Surrogate-model predictions for known or invented materials.

We ran ML-r2SCAN+rVV10 on Pd2RhTe2F2 (space group P-4m2) and found that its shear modulus is 18 GPa.
When Sc12C5N (space group C2/m) is calculated with ML-r2SCAN meta-GGA, the shear modulus is 41 GPa.
When Sr2Zr2TiNbZn32 (space group I-43m) is calculated with ML-r2SCAN meta-GGA, the shear modulus is 49 GPa.
We ran ML-GGA-PBEsol on Ni3BeSi4 (space group I-4m2) and found that its shear modulus is 74 GPa.
When HfSi2O6 (space group C2) is calculated with ML-r2SCAN meta-GGA, the shear modulus is 23 GPa.
We ran ML-r2SCAN meta-GGA on NaBi2 (space group Immm) and found that its shear modulus is 10 GPa.
When Ba3Sn3N4 (space group P21/c) is calculated with ML-r2SCAN meta-GGA, the shear modulus is 23 GPa.
When CeEuF6 (space group Fm-3m) is calculated with ML-r2SCAN meta-GGA, the shear modulus is 21 GPa.